Machine-learning estimates, not calculations

1. Ti₃O(10-11) deposited on TaAs₂(20-1): estimated r2SCAN+rVV10 work of separation W_sep 3.5 J m⁻²
2. W(110)/ZnF₂(110): estimated r2SCAN+rVV10 (remark: this method failed a lab check: a work of adhesion's change between two substrates) work of separation W_sep 0.9 J m⁻²
3. KLaS₂(10-14) deposited on cubic GeTe(110): estimated r2SCAN+rVV10 work of separation W_sep 0.4 J m⁻²
4. WN(10-10) deposited on PtTe(0001): estimated r2SCAN+rVV10 work of separation W_sep 0.6 J m⁻²
5. Ba(110)/LaOCl(001): estimated r2SCAN+rVV10 (remark: this method failed a lab check: a work of adhesion's change between two substrates) work of separation W_sep 0.5 J m⁻²
6. P4/mmm MnPt(101) on Fm-3m PbF2(111): estimated r2SCAN+rVV10 (remark: this method failed a lab check: work of separation) work of separation W_sep 0.9 J m⁻²
7. MoP(10-10) deposited on Te(10-10): estimated r2SCAN+rVV10 (remark: this method failed a lab check: work of separation) work of separation W_sep 0.6 J m⁻²
8. CuZn(110)/Ca-terminated CaZrO₃(010): estimated r2SCAN+rVV10 (remark: this method failed a lab check: a work of adhesion's change between two substrates) work of separation W_sep 1 J m⁻²
9. TaB₂(0001) deposited on Si₂N₂O(110): estimated r2SCAN+rVV10 (remark: this method failed a lab check: work of separation) work of separation W_sep 2.7 J m⁻²
10. MoB(001) deposited on MgO₂H₂(0001): estimated r2SCAN+rVV10 (remark: this method failed a lab check: work of separation) work of separation W_sep 0.4 J m⁻²
11. NbB₂(10-11) deposited on AuZn(110): estimated r2SCAN+rVV10 work of separation W_sep 2.4 J m⁻²
12. Ni₃Sn₄(100) deposited on NaTlO₂(10-14): estimated r2SCAN+rVV10 (remark: this method failed a lab check: work of separation) work of separation W_sep 1.5 J m⁻²
13. ScAl₃(100) deposited on Ba₂ZnN₂(001): estimated r2SCAN+rVV10 (remark: this method failed a lab check: work of separation) work of separation W_sep 2 J m⁻²
14. I4/m Ti5Te4(100) on Fm-3m ScB12(110): estimated r2SCAN+rVV10 work of separation W_sep 1.5 J m⁻²
15. Nb₂Se(100) deposited on Nb₆C₅(11-1): estimated r2SCAN+rVV10 work of separation W_sep 2.5 J m⁻²
16. Ti₂O(01-11) deposited on NbP(101): estimated r2SCAN+rVV10 work of separation W_sep 3.1 J m⁻²
17. P63/mmc Ti(10-11) on Cmcm HfGe2(010): estimated r2SCAN+rVV10 work of separation W_sep 4.3 J m⁻²
18. Fm-3m CoSi2(110) on F-43m GaSb(110): estimated r2SCAN+rVV10 (remark: this method failed a lab check: work of separation) work of separation W_sep 1.5 J m⁻²
19. Be(0001)/α-cristobalite-type SiO₂(101): estimated r2SCAN+rVV10 (remark: this method failed a lab check: a work of adhesion's change between two substrates) work of separation W_sep 0.3 J m⁻²
20. PtSn₂(110) deposited on Na₂Se(110): estimated r2SCAN+rVV10 (remark: this method failed a lab check: work of separation) work of separation W_sep 0.8 J m⁻²
21. CuBr(110) deposited on Na₂HgO₂(110): estimated r2SCAN+rVV10 work of separation W_sep 0.4 J m⁻²
22. Ba(110)/La₂O₃(0001): estimated r2SCAN+rVV10 (remark: this method failed a lab check: a work of adhesion's change between two substrates) work of separation W_sep 0.8 J m⁻²
23. ScPt₃(110) deposited on LaS(100): estimated r2SCAN+rVV10 work of separation W_sep 2.8 J m⁻²
24. BaZrN₂(001) deposited on Ba₂CaWO₆(001): estimated r2SCAN+rVV10 work of separation W_sep 2.4 J m⁻²
25. Cu(100) deposited on hexagonal NbN(10-12): estimated r2SCAN+rVV10 work of separation W_sep 3.4 J m⁻²
26. CoF₂(100) deposited on YScO₃(100): estimated r2SCAN+rVV10 work of separation W_sep 1.7 J m⁻²
27. Ir(100) deposited on TlInS₂(0001): estimated r2SCAN+rVV10 (remark: this method failed a lab check: work of separation) work of separation W_sep 1.3 J m⁻²
28. Ti₂AlN(0001) deposited on hexagonal CdSe(0001)A: estimated r2SCAN+rVV10 (remark: this method failed a lab check: work of separation) work of separation W_sep 2.7 J m⁻²
29. Pm-3m HfIr3(111) on R-3 NaBiO3(0001): estimated r2SCAN+rVV10 (remark: this method failed a lab check: work of separation) work of separation W_sep 3.8 J m⁻²
30. Rh(110) deposited on Zr₅Al₃C(10-10): estimated r2SCAN+rVV10 work of separation W_sep 5.1 J m⁻²
31. Zr₃O(0001) deposited on MnGa(001): estimated r2SCAN+rVV10 work of separation W_sep 3.8 J m⁻²
32. VB₂(10-12) deposited on Au(110): estimated r2SCAN+rVV10 work of separation W_sep 3.2 J m⁻²